# Predictions of a model fitted to DFT for real and hypothetical materials (not simulated directly)

Task: estimate the ML-r2SCAN+rVV10 with HSE06 band edges result for F-43m CuCl(110) on I-4 Cu2ZnSnS4(100).
Answer: valence band offset (CuCl relative to Cu<sub>2</sub>ZnSnS<sub>4</sub>) 0.0 eV

Q: What does ML-r²SCAN give for the (10-10) surface plane of ZrPtGa (space group P-62c)?
A: The WF is 4.1 eV.

Task: estimate the ML-r²SCAN result for Ca<sub>3</sub>Cr<sub>3</sub>N<sub>5</sub> (space group P-1).
Answer: shear modulus 51 GPa

Q: What does ML-r²SCAN give for the (111) surface plane of Ti<sub>2</sub>Pd (space group I4/mcm)?
A: The WF is 3.9 eV.

Q: What does ML-r²SCAN give for a-SiO<sub>2</sub>/(Zr,Li)O<sub>x</sub>/a-HfO<sub>2</sub> (Zr:Li = 75:25 in the interlayer) (remark: a learned potential made the glass; this method failed a lab check; the HfO2 is largely crystalline)?
A: The V<sub>th</sub> shift is -0.36 V.

Q: What does ML-r²SCAN give for PmTiPO<sub>6</sub> (space group P2<sub>1</sub>)?
A: The E<sub>f</sub> is -3.2 eV atom⁻¹.

Q: What does ML-HSE06 + SOC give for the AlP<sub>0.375</sub>As<sub>0.625</sub>–Ge<sub>0.53125</sub>Si<sub>0.46875</sub> heterointerface on a (001) Si<sub>0.625</sub>Ge<sub>0.375</sub> substrate (remark: this method failed a lab check)?
A: The valence band offset (AlAs<sub>0.625</sub>P<sub>0.375</sub> relative to Si<sub>0.46875</sub>Ge<sub>0.53125</sub>) is -0.9 eV.

Q: What does ML-HSE give for amorphous yttrium silicon aluminum titanium oxynitride (Y<sub>0.44</sub>Si<sub>0.36</sub>Al<sub>0.14</sub>Ti<sub>0.06</sub>O<sub>1.42</sub>N<sub>0.194</sub>) (remark: a learned potential made the glass)?
A: The estimated band gap (tail states included) is 4.2 eV.

Task: estimate the ML-r²SCAN result for Gd<sub>2</sub>AlSiS<sub>8</sub> (space group P2<sub>1</sub>/m).
Answer: bulk modulus K 42 GPa

Q: What does ML-r²SCAN give for amorphous silicon aluminum titanium oxynitride (Si<sub>0.83</sub>Al<sub>0.1</sub>Ti<sub>0.07</sub>O<sub>1.187</sub>N<sub>0.509</sub>) (remark: a learned potential made the glass)?
A: The estimated band gap (tail states included) is 2.2 eV.

Q: What does ML-r2SCAN+rVV10 give for a BiS<sub>2</sub>(10-1) [C2/m]/RbH(100) [Fm-3m] stack (remark: this method failed a lab check)?
A: The work of separation per unit area is 0.5 J/m^2.

Task: estimate the ML model of a dielectric-dependent hybrid + SOC result for NaTaO3/Sr0.5Pb0.5TiO3 on NaTaO3(001) (remark: this method failed a lab check).
Answer: conduction band offset (Sr<sub>0.5</sub>Pb<sub>0.5</sub>TiO<sub>3</sub> relative to NaTaO<sub>3</sub>) -0.5 eV

Q: What does ML-r²SCAN give for ZnGa<sub>2</sub>SiO<sub>6</sub> (space group Pbcm)?
A: The m<sub>h</sub> is 5 m0.

Q: What does ML-r²SCAN give for Co<sub>0.58</sub>Fe<sub>0.35</sub>P<sub>0.07</sub> metallic glass (remark: a learned potential made the glass; the modulus is about 15% above a fully relaxed glass's)?
A: The E-modulus is 156 GPa.

Q: What does ML-r2SCAN+rVV10 give for a-As<sub>0.48</sub>S<sub>0.38</sub>Si<sub>0.07</sub>Ga<sub>0.07</sub> (remark: a learned potential made the glass)?
A: The E-modulus is 24 GPa.

Task: estimate the ML-r²SCAN result for ordered Mg<sub>0.75</sub>Zn<sub>0.25</sub>Te (space group I4<sub>1</sub>/amd).
Answer: bulk modulus K 44 GPa

Task: estimate the ML-r²SCAN result for Hf2TlN (space group P6_3/mmc).
Answer: shear modulus 87 GPa

Task: estimate the ML model of a dielectric-dependent hybrid + SOC result for β-Al1.25Ga0.75O3/β-Al0.75In0.5Ga0.75O3 on β-Al1.25In0.25Ga0.5O3(−201) (remark: this method failed a lab check).
Answer: valence band offset (β-Al<sub>1.25</sub>Ga<sub>0.75</sub>O<sub>3</sub> relative to β-Al<sub>0.75</sub>In<sub>0.5</sub>Ga<sub>0.75</sub>O<sub>3</sub>) -0.6 eV

Task: estimate the ML-r2SCAN+rVV10 result for a FeNi<sub>3</sub>(100) [Pm-3m]/Re(10-10) [P6<sub>3</sub>/mmc] stack (remark: this method failed a lab check).
Answer: work of separation per unit area 5.3 J/m^2

Q: What does ML-r²SCAN give for ZnInHfN3 (space group P1)?
A: The high-frequency dielectric constant ε<sub>∞</sub> (r2SCAN) is 6.6.

Task: estimate the ML-r²SCAN result for a neutral vacant Fe site (VFe) in Sn<sub>2</sub>FeIr<sub>3</sub> (space group P6<sub>3</sub>/mmc) (Fe-rich).
Answer: formation energy E<sub>f</sub> 1.3 eV

Q: What does ML-r2SCAN+rVV10 with HSE06 band edges give for the CsH(100) [Fm-3m]/PbZrO<sub>3</sub>(001) [Pbam] heterojunction?
A: The valence band offset (CsH relative to PbZrO<sub>3</sub>) is 0.2 eV.

Task: estimate the ML-DD-RSH-CAM result for a Dy antisite on the Cl site (DyCl) in LaDyO<sub>2</sub>Cl<sub>2</sub> (space group P4/nmm) (remark: further charges may be stable; 4f levels left out).
Answer: donor level (+/0) above E<sub>v</sub> 5.3 eV

Task: estimate the ML-r²SCAN result for the dilute limit of Sr doping in lanthanum metal (space group P6<sub>3</sub>/mmc).
Answer: solution energy relative to the elemental solute 0.4 eV